Within ML-r2SCAN meta-GGA, LaGaSn [Cmcm, #63] is found to have a reflectivity (633 nm) of 55 %. Pt6Zn5Sn [Cmmm] was studied in ML-r2SCAN meta-GGA, where its reflectivity (633 nm) equals 56 %. Y3RhFe2In2Sn [Amm2, #38] was studied in ML-r2SCAN meta-GGA, where its reflectivity (633 nm) equals 50 %. Sc4GeTe3 [I4/mmm] was studied in ML-r2SCAN meta-GGA, where its reflectivity (633 nm) equals 36 %. Sr7V2In28Ru10W [Ima2] was studied in ML-r2SCAN meta-GGA, where its reflectivity (633 nm) equals 54 %. La4Pd12P [P-3m1, #164] was studied in ML-r2SCAN meta-GGA, where its reflectivity (633 nm) equals 46 %. Within ML-r2SCAN meta-GGA, Co5Ni3 [Aem2] is found to have a reflectivity (633 nm) of 66 %. Within ML-r2SCAN meta-GGA, SrGaPtSn2 [P4/nmm, #129] is found to have a reflectivity (633 nm) of 56 %.